Machine-learning estimates, not calculations

According to estimated r2SCAN+rVV10, aluminum (111)/cobalt disilicide (110) (remark: this method has passed no lab check, and failed one on pairs that react) has a work of separation W_sep of 2.58 J m⁻².
At the estimated r2SCAN+rVV10 level, Cu3Al (001)/aluminum nitride (10-10) (remark: this method failed a lab check: work of separation) shows a work of separation W_sep of 2.26 J m⁻².
According to estimated r2SCAN+rVV10, HfW2 (100)/palladium (110) has a work of separation W_sep of 5.76 J m⁻².
At the estimated r2SCAN+rVV10 level, K(110) on Al-ended AlB2(0001) (aluminium diboride structure) (remark: this method has passed no lab check, and failed one on pairs that react) shows a work of separation W_sep of 0.81 J m⁻².
At the estimated r2SCAN+rVV10 level, Zr3AlN (010)/titanium dioxide (110) [P42/mnm] (remark: this method failed a lab check: work of separation) shows a work of separation W_sep of 3.68 J m⁻².
At the estimated r2SCAN+rVV10 level, zinc (0001)/KPrTe2 (10-14) (remark: this method failed a lab check: work of separation) shows a work of separation W_sep of 0.6 J m⁻².
According to estimated r2SCAN+rVV10, ZrRh3 (100)/zinc tin phosphide (110) (remark: this method failed a lab check: work of separation) has a work of separation W_sep of 3.74 J m⁻².
At the estimated r2SCAN+rVV10 level, Zr2Ni (110)/rhombohedral gallium oxide (10-11) (remark: this method failed a lab check: work of separation) shows a work of separation W_sep of 3.98 J m⁻².
According to estimated r2SCAN+rVV10, barium oxide (100)/rubidium chloride (110) has a work of separation W_sep of 0.29 J m⁻².
According to estimated r2SCAN+rVV10, Zr5Si3 (0001)/tantalum diboride (0001) has a work of separation W_sep of 4.5 J m⁻².
At the estimated r2SCAN+rVV10 level, trimolybdenum silicide (110)/Ca4Bi2O (001) (remark: this method failed a lab check: work of separation) shows a work of separation W_sep of 1.58 J m⁻².
According to estimated r2SCAN+rVV10, Mn2Au (001)/CaPtO3 (001) (remark: this method failed a lab check: work of separation) has a work of separation W_sep of 2.72 J m⁻².
At the estimated r2SCAN+rVV10 level, CuAu (110)/AsS2 (100) (remark: this method failed a lab check: work of separation) shows a work of separation W_sep of 0.95 J m⁻².
At the estimated r2SCAN+rVV10 level, dicalcium silicide (100)/Te2SO7 (010) shows a work of separation W_sep of 0.98 J m⁻².
According to estimated r2SCAN+rVV10, vanadium aluminum carbide (0001)/LaNi2 (111) has a work of separation W_sep of 3.05 J m⁻².
At the estimated r2SCAN+rVV10 level, BaMoO3 (100)/HfRu (100) shows a work of separation W_sep of 3.66 J m⁻².
At the estimated r2SCAN+rVV10 level, R-3c Cr2O3(0001) on Cmc21 Si2N2O(010) shows a work of separation W_sep of 2.63 J m⁻².
At the estimated r2SCAN+rVV10 level, titanium (0001)/lanthanum hexaboride (111) shows a work of separation W_sep of 4.07 J m⁻².
At the estimated r2SCAN+rVV10 level, dinickel silicide (001)/lanthanum nitride (100) (remark: this method failed a lab check: work of separation) shows a work of separation W_sep of 2.7 J m⁻².
At the estimated r2SCAN+rVV10 level, platinum manganese (110)/magnesium (0001) shows a work of separation W_sep of 2.8 J m⁻².
At the estimated r2SCAN+rVV10 level, YGe3 (010)/lithium nitride (11-20) (remark: this method failed a lab check: work of separation) shows a work of separation W_sep of 2.01 J m⁻².
At the estimated r2SCAN+rVV10 level, lithium (111)/lanthanum borate (100) (remark: this method failed a lab check: work of separation) shows a work of separation W_sep of 1.28 J m⁻².
At the estimated r2SCAN+rVV10 level, silver (110)/silver subfluoride (10-10) shows a work of separation W_sep of 1.6 J m⁻².
At the estimated r2SCAN+rVV10 level, iron (110)/hexagonal silicon nitride (0001) (remark: this method failed a lab check: work of separation) shows a work of separation W_sep of 3.21 J m⁻².